Estimated by a model fitted to DFT

Pm-3m ThRh3 (100)/P6_3/mcm Y5Si3 (10-10) stack | ML-predicted r²SCAN+rVV10 | work of separation W_sep: 4.88 J/m2
Pnnm InS(101) on P63mc PbI2(0001) | ML-predicted r²SCAN+rVV10 | work of separation W_sep: 0.23 J/m2
P6_3/mmc VP (10-10)/P-6m2 NbN (10-10) stack | ML-predicted r²SCAN+rVV10 | work of separation W_sep: 1.46 J/m2
P6_3/mmc Sm (0001)/P6/mmm YCu5 (10-10) stack | ML-predicted r²SCAN+rVV10 | work of separation W_sep: 2.66 J/m2
P4/nmm LaCuOSe (101)/Pnma MoO3 (100) stack | ML-predicted r²SCAN+rVV10 | work of separation W_sep: 0.74 J/m2
P-421c Pd4S(100) on Pnma PtSi(011) | ML-predicted r²SCAN+rVV10 | work of separation W_sep: 3.61 J/m2
Fm-3m ScB12 (100)/Pbcn BiVO4 (010) stack | ML-predicted r²SCAN+rVV10 (remark: this method failed a lab check: work of separation) | work of separation W_sep: 1.8 J/m2
Nb (110) bonded to Si3N4 (0001) (α-silicon nitride structure) | ML-predicted r²SCAN+rVV10 (remark: this method failed its lab check) | work of separation W_sep: 2.99 J/m2